Machine-learning estimates, not calculations

With ML-HSE06, we obtain for Lu substituting for Hf with P substituting for O as its nearest neighbour in monoclinic HfO2 [P21/c] (remark: shallow levels aren't counted) a +6/+4 level, VBM-referenced of 1.36 eV.
Calculations on gallium in place of one antimony atom paired with an extra, interstitial chlorine atom in zinc-blende GaSb with surrogate HSE06 (remark: shallow levels aren't counted) yield a +1/0 level relative to the VBM of 0.03 eV.